Estimates from a network trained on simulations for real and hypothetical materials (not first-principles results)

With ML-r²SCAN shifted to the HSE06 gap, we obtain for CoCN2 (cobalt carbodiimide) [No. 194] a real part of the complex refractive index at 589 nm of 2.4.
Calculations on AuAlF6 [No. 85] with ML-r²SCAN+U+rVV10 and HSE06 yield an infrared intensity IIR of the strongest IR-active phonon of 955 km/mol.
Calculations on Ni2ErSi [No. 33] with ML-r2SCAN yield a daylight transmittance of a 10 nm film of 24 %.
Calculations on Ag7CuMg2Ba [No. 63] with ML-r2SCAN yield a single-crystal elastic constant C12 of 49 GPa.
With ML-r²SCAN+U, we obtain for Cu2MgO3 [No. 71] a vibrational free energy at 298 K of 36 meV/atom.
With ML-r2SCAN, we obtain for In2MnNb6 [No. 189] a DOS(EF) (with SOC) of 0.7 per eV per atom.
With ML-r2SCAN, we obtain for PdNbRu [No. 129] an interband contribution to ε2 at 0.75 eV of 45.
With ML-r2SCAN, we obtain for Ca9Si4 [P4/mmm] a Debye characteristic temperature of 397 K.
Calculations on an oxygen substitutional on nitrogen in Mg3SeN4 [No. 31] (at the chemical potential limit most favorable to the defect) with ML-r²SCAN with HSE06 band edges (remark: further charges may be stable) yield a formation energy E_f of the defect with charge -1 for a Fermi level at the top of the valence band of 4.9 eV.
Calculations on Tl2Ba3O6 [Pbam] with ML-r²SCAN with spin–orbit coupling yield a spin-orbit-induced spin splitting in the valence band of 0.0 meV.
Calculations on Zn3Te2Br2 [I213] with ML-r²SCAN+rVV10 yield a VB1–VB2 splitting of 0.00 eV.
Calculations on Cs3GaSe3 [C2/m] with ML-r²SCAN shifted to the HSE06 gap yield an optical birefringence (λ → ∞) of 0.08.